Zn2TiO4 (zinc titanium oxide) [P4322] by ML-r²SCAN -> hole mass 2.76 m_e
YSiHBrF3 [Pm] by ML-r²SCAN -> hole mass 1.23 m_e
C10H12N2O3S [P-1] by ML-r²SCAN -> hole mass 9.6 m_e
RbGe2F7 [P1] by ML-r²SCAN -> hole mass 4.1 m_e
C16H11NOS2 [C2/c] by ML-r2SCAN+rVV10 -> hole mass 7.0 m_e
Mg2GeSiP4 [I-4] by ML-r2SCAN+rVV10, averaged at 300 K -> avg. mh* 0.60 m_e
Y2ZrO5 (yttrium zirconium oxide) [Cmcm] by ML-r²SCAN -> hole mass 2.10 m_e
V2B14H10Cl2O [P-1] by ML-r2SCAN+rVV10 -> hole mass 12.6 m_e